Surrogate-model predictions for possibly hypothetical materials:

an ML model of a dielectric-dependent hybrid + SOC run on BaSnO3/PbTiO3 on LSAT(001) (remark: this method failed a lab check) finished: hole barrier from the first layer into the second = -1.81 eV
an ML model of a dielectric-dependent hybrid + SOC run on PbZrₓHf₁₋ₓO₃ (x = 0.75)/lead metastannate, (001) orientation, at the in-plane lattice constant of PbSnO₃ (remark: this method failed a lab check) finished: hole barrier from the first layer into the second = 0.27 eV
an ML model of a dielectric-dependent hybrid + SOC run on KₓNa₁₋ₓTaO₃ (x = 0.5)/KₓAg₁₋ₓNbO₃ (x = 0.5), (001) orientation, at the in-plane lattice constant of SrTiO₃ (remark: this method failed a lab check) finished: hole barrier from the first layer into the second = -0.75 eV
an ML model of a dielectric-dependent hybrid + SOC run on calcium hafnate/Sr₀.₅Ca₀.₅Hf₀.₅Sn₀.₅O₃, (001) orientation, at the in-plane lattice constant of KTaO₃ (remark: this method failed a lab check) finished: hole barrier from the first layer into the second = 0.30 eV
an ML model of a dielectric-dependent hybrid + SOC run on LaAl0.5Sc0.5O3/SrZr0.5Hf0.5O3 on AgNbO3(001) (remark: this method failed a lab check) finished: hole barrier from the first layer into the second = 0.46 eV
an ML model of a dielectric-dependent hybrid + SOC run on PbHfO3/SrGeO3 on BiInO3(001) (remark: this method failed a lab check) finished: hole barrier from the first layer into the second = 0.54 eV
an ML model of a dielectric-dependent hybrid + SOC run on potassium niobate/Ba₀.₅Sr₀.₅Sn₀.₂₅Ti₀.₇₅O₃, (001) orientation, at the in-plane lattice constant of BiAl₀.₂₅Sc₀.₇₅O₃ (remark: this method failed a lab check) finished: hole barrier from the first layer into the second = 0.05 eV
an ML model of a dielectric-dependent hybrid + SOC run on LaScO3/BaTiO3 on KTaO3(001) (remark: this method failed a lab check) finished: hole barrier from the first layer into the second = -0.25 eV